Approximate values from a learned model for possibly hypothetical materials

AmBO3 [R-3c]
functional: ML-r²SCAN
hole mass: 5 m_e

cuspidine-type Gd4Ga2O9
functional: ML-r2SCAN+U
hole mass: 10 m_e

MgAl2Te3Se [P-3m1]
functional: ML-r2SCAN+rVV10
hole mass: 1.2 m_e

NaNd2RuO6 [P21/c]
functional: ML-r²SCAN
hole mass: 6 m_e

Lu2AlGeO6 [Imma]
functional: ML-r2SCAN+U
hole mass: 4 m_e

MnLaPTe [R3m]
functional: ML-r2SCAN+rVV10
hole mass: 1.2 m_e

Cd4ZnS5 [R3m]
functional: ML-r2SCAN+rVV10, without spin-orbit coupling, averaged at 300 K, over all directions
mean hole mass: 1.1 mₑ

Ba2ScInTe5 [Cmc21]
functional: ML-r2SCAN+rVV10
hole mass: 0.7 m_e